ML-r²SCAN predicts that the Ru(Cr) alloy at 800 K has an intergranular segregation free energy of -0.18 eV.
ML-r²SCAN gives the (0001) surface plane of barium perrhenate (BaRe2O8) (P-3m1) an ionization potential (IP) of 8.42 eV.
ML-r2SCAN with HSE06 band edges gives Cl replacing O (Cl_O) in zirconium germanate (ZrGeO4) (P-421m) (remark: further charges may be stable) a (+/0) donor level above the valence band of 4.11 eV.
an ML model of the study of a defect (r2SCAN, against HSE06's band edges) predicts that F replacing O (F_O) in Eu3SbO7 (Cmcm) (remark: further charges may be stable) has a formation energy of the defect with the Fermi level at mid-gap, under growth conditions that favour it of 0.00 eV.
ML-r2SCAN and r2SCAN+rVV10 gives K2LiIrH6 (P-3m1) a total (electronic + ionic) dielectric constant of 6.40.
ML-r²SCAN gives CaCe3Ge5Rh3 (P4mm) a resistivity ρ at 300 K of 91 μΩ·cm.
ML-r2SCAN with HSE06 band edges gives a RhAs contact to AlGaN2(0001) (remark: this method failed a lab check) a ΦBn of 1.72 eV.
ML-r2SCAN+rVV10 gives K2PtCl4(100) deposited on WC(10-11) (remark: this method failed a lab check) a work of interfacial separation of 1.07 J m⁻².
ML-r²SCAN gives dilute-limit Mo incorporation in iridium (Ir) (Fm-3m) a heat of solution with respect to the pure elemental solute of -1.18 eV.
ML-HSE predicts that amorphous Al60Si30Mg10 oxide (remark: a learned potential made the glass) has an estimated electronic band gap taking tail states into account of 5.40 eV.
ML-r²SCAN gives a dilute Cr solute in Ag (P6/mmm) a heat of solution with respect to the pure elemental solute of 0.75 eV.
ML-r2SCAN with HSE06 band edges gives Ba on the Be site (Ba_Be) in BaBeSi2O6 (C2/c) (remark: further charges may be stable) a (+/0) donor level above the valence band of 1.24 eV.
ML-r²SCAN gives LiMgPt (Cmcm) an estimated Eg of 0.00 eV.
ML-r2SCAN+rVV10 predicts that melt-quenched amorphous WTe (atomic ratio W:Te = 11:89) (remark: a learned potential made the glass) has a formation energy per atom of 0.07 eV per atom.
ML-HSE06 + SOC gives the MgZnO (Mg content 12.5%)/MgZnO (Mg content 37.5%) interface grown on GaN(0001) (remark: this method failed a lab check) a VBM of Mg0.125Zn0.875O relative to Mg0.375Zn0.625O of 0.25 eV.
ML-GGA-PBEsol gives Hf3TiSiN4 (P-6m2) a shear modulus G of 144 GPa.